Estimated by a model fitted to DFT

estimated r2SCAN+rVV10 predicts that YH2(111) on a WSe2(0001) substrate (remark: this method failed a lab check: work of separation) has a W_sep of 0.62 J/m².

estimated r2SCAN+rVV10 predicts that Pt(100) on a Mg2Sn(110) substrate (remark: this method failed a lab check: work of separation) has a W_sep of 3.72 J/m².

estimated r2SCAN+rVV10 predicts that TaNi3(001) on a Si(111) substrate (remark: this method failed a lab check: work of separation) has a W_sep of 3.84 J/m².

estimated r2SCAN+rVV10 gives PdHg(110) on a LaZn(110) substrate a W_sep of 2.15 J/m².

estimated r2SCAN+rVV10 predicts that Ti3AlN(100) on a SrSn(111) substrate has a W_sep of 1.58 J/m².

estimated r2SCAN+rVV10 gives In(110) on a RbTbSe2(10-11) substrate (remark: this method failed a lab check: work of separation) a W_sep of 0.4 J/m².

estimated r2SCAN+rVV10 predicts that P4/mmm FeNi(001) on Fm-3m PbTe(110) (remark: this method failed a lab check: work of separation) has a W_sep of 1.36 J/m².

estimated r2SCAN+rVV10 predicts that Ag(111) on CoSi(110) (FeSi structure) (remark: this method has passed no lab check, and failed one on pairs that react) has a W_sep of 2.07 J/m².

estimated r2SCAN+rVV10 gives PdTe2(0001) on a Fe3O4(111) substrate a W_sep of 1.68 J/m².

estimated r2SCAN+rVV10 predicts that Y2C(10-14) on a LaPd3(100) substrate has a W_sep of 3.07 J/m².

estimated r2SCAN+rVV10 gives Fm-3m InTe(110) on P4/mmm PdHg(110) a W_sep of 1.37 J/m².

estimated r2SCAN+rVV10 predicts that Ag(111) on KCl(110) (rock salt structure) (remark: this method failed a lab check: a work of adhesion's change between two substrates) has a W_sep of 0.43 J/m².

estimated r2SCAN+rVV10 gives CoAl(110)/SrHfO3(001) (orthorhombic perovskite type) (remark: this method failed a lab check: a work of adhesion's change between two substrates) a W_sep of 1.43 J/m².

estimated r2SCAN+rVV10 gives P2/c ScNbO4(110) on P4/nmm PrOCl(001) a W_sep of 0.42 J/m².

estimated r2SCAN+rVV10 predicts that FePt(001) on a Ta3Al2C(100) substrate has a W_sep of 4.52 J/m².

estimated r2SCAN+rVV10 predicts that Ti5Si3(0001) on a BeSe(111)A substrate (remark: this method failed a lab check: work of separation) has a W_sep of 2.39 J/m².

estimated r2SCAN+rVV10 predicts that Al(001)/C(0001) (graphite structure) (remark: this method failed its lab check) has a W_sep of 0.33 J/m².

estimated r2SCAN+rVV10 predicts that Rb2SnCl6(110) on a Sr3SiO(100) substrate has a W_sep of 1.33 J/m².

estimated r2SCAN+rVV10 gives Cmcm TiSi2(001) on I4/mmm Pt2Si(101) a W_sep of 2.89 J/m².

estimated r2SCAN+rVV10 predicts that Cu(001)/B-terminated ScB2(11−21) (aluminium diboride type) (remark: this method has passed no lab check, and failed one on pairs that react) has a W_sep of 3.44 J/m².

estimated r2SCAN+rVV10 gives ZrTe3(001) on a CaCl2(110) substrate (remark: this method failed a lab check: work of separation) a W_sep of 0.21 J/m².

estimated r2SCAN+rVV10 predicts that Fddd RuGa2(111) on Cmce KO(110) has a W_sep of 0.93 J/m².

estimated r2SCAN+rVV10 predicts that Nb3Sn(110) on a HoTl(110) substrate has a W_sep of 3.16 J/m².

estimated r2SCAN+rVV10 gives cubic NbN(100) on a NbP(103) substrate a W_sep of 2.08 J/m².